Rough figures, taken from calculations and perturbed at random.

The table lists the approximate PBE0 (0/2-) defect level above the top of the valence band for $\mathrm{O_{i}}$–$\mathrm{O_{i}}$ in monoclinic hafnium oxide (P2$_1$/c) (remark: O_i–O_i(0) is lower with its parts further apart) as about 2.4 eV.
For reference, the approximate r2SCAN+rVV10 with HSE06 band edges VBO (Sc$_2$O$_3$ − ZrS$_3$) for the cubic Sc$_2$O$_3$(110)/monoclinic ZrS$_3$(001) heterojunction is about 0.29 eV.
Question: For a film of fcc Al(111) on rhombohedral YOF(0001) (remark: this method failed a lab check: a barrier's change between two metals on one substrate), what is the electron injection barrier in approximate r2SCAN+rVV10 with HSE06 band edges? Answer: about 2.5 eV.
Approximate LDA (VASP, on a learned potential's structure, mesh ang: 32) predicts the segregation energy per defect for a (10$\bar{1}$1) grain boundary in ruthenium doped interstitially with carbon at position 2 to be about -0.94 eV.
Our approximate HSE06 hybrid DFT estimate of the binding energy E$_b$ (neutral pair from neutral constituents, positive if bound) for $\mathrm{N_{Ge}}$–$\mathrm{O_{i}}$ in germanium (Ge) is 0.58 eV.
Within approximate r2SCAN meta-GGA, the energy required to form a vacancy for vacancy-mediated Ge diffusion on the Ru sublattice in ruthenium (Ru) comes to about 3.2 eV.
In the approximate r2SCAN meta-GGA description of $\mathrm{F_{O}}$–$\mathrm{Zr_{Sc}}$ in cubic scandium oxide, the (2+/+) defect level above the top of the valence band is 3.7 eV.
The entry for a Σ5(210) grain boundary in Cu with S in hole 1 records the approximate r2SCAN (Ansatz, on a learned potential's structure, mesh ang: 32) segregation energy per defect as -1.26 eV.
The value we adopt for the approximate r2SCAN meta-GGA solute segregation energy ΔE$_{seg}$ referenced to a bulk-like site in Ge of substitutional Se on Ge or Si sites at the Ge/Si(001) interface (at a coverage of 0.84 × 10¹⁴ atoms cm⁻²) is -0.03 eV.
For a system consisting of vacancy-mediated Pd diffusion on the Au sublattice in gold (Au), the approximate r2SCAN meta-GGA solute–vacancy binding energy E$_b$ (E$_b$ > 0 for attraction) is about -0.01 eV.
